Estimated by a model fitted to DFT

At the surrogate r2SCAN+rVV10 level, P-3m1 ZrTe2(0001) on P63/mmc Tc(10-10) shows a work of separation of 1.6 J/m².

According to surrogate r2SCAN+rVV10, rock-salt KH(100) deposited on chalcopyrite CaGeN2(001) has a work of separation of 1.1 J/m².

According to surrogate r2SCAN+rVV10, tetragonal MnPd(001) deposited on tetragonal CuGaSe2(110) (remark: this method failed a lab check: work of separation) has a work of separation of 1.8 J/m².

At the surrogate r2SCAN+rVV10 level, cubic Ta3Al2C(110) deposited on cubic Ni3Ge(110) shows a work of separation of 5.4 J/m².

According to surrogate r2SCAN+rVV10, cubic LaPt2(100) deposited on tetragonal LaOF(001) (remark: this method failed a lab check: work of separation) has a work of separation of 1.5 J/m².

According to surrogate r2SCAN+rVV10, zircon-type HfSiO4(101) deposited on hexagonal BeO(10-10) has a work of separation of 1.1 J/m².

According to surrogate r2SCAN+rVV10, hexagonal Pt2Si3(0001) deposited on hexagonal TaS2(0001) has a work of separation of 1.3 J/m².

According to surrogate r2SCAN+rVV10, Fm-3m YP(100) on P-3m1 SrMg2N2(10-11) (remark: this method failed a lab check: work of separation) has a work of separation of 0.7 J/m².